# Values estimated by a neural network for possibly hypothetical materials

Crystal, Functional, Remark, Formation energy [eV/atom]
amorphous Ca55Ge24Sn21 oxide, ML-r2SCAN+rVV10, a learned potential made the glass, -2.48
a-Mg30S12Si14Te44, ML-r2SCAN+rVV10, a learned potential made the glass, -0.63
Ag75Ge20Ti5 metallic glass, ML-r2SCAN+rVV10, a learned potential made the glass, 0.13
a-Zr0.45Si0.33Ti0.22O2, ML-r2SCAN+rVV10, a learned potential made the glass, -3.33
a-Ti0.59Al0.31Si0.1O1.845, ML-r2SCAN+rVV10, a learned potential made the glass, -3.23
a-Al0.75Hf0.19Si0.06O1.625, ML-r2SCAN+rVV10, a learned potential made the glass, -3.31
amorphous Ge27Se47La26, ML-r2SCAN+rVV10, a learned potential made the glass, -1.09
amorphous Fe70Ca23Al3Zr4, ML-r2SCAN meta-GGA, a learned potential made the glass, 0.16
Zr0.6Ti0.4 metallic glass, ML-r2SCAN meta-GGA, a learned potential made the glass, 0.15
amorphous B19Te66As15, ML-r2SCAN+rVV10, a learned potential made the glass, 0.06
a-Zr0.78Si0.09Al0.06Ti0.07O1.97, ML-r2SCAN+rVV10, a learned potential made the glass, -3.55
a-As32Ga35Se33, ML-r2SCAN+rVV10, a learned potential made the glass, -0.35
a-As56Sb9Te35, ML-r2SCAN+rVV10, a learned potential made the glass, 0.11
a-As29Ge49Sb22, ML-r2SCAN+rVV10, a learned potential made the glass, 0.12
a-Hf0.82Si0.12Al0.06OxNy (N/(N+O) = 0.29), ML-r2SCAN+rVV10, a learned potential made the glass, -2.99
amorphous Si58Y42 oxide, ML-r2SCAN+rVV10, a learned potential made the glass, -3.36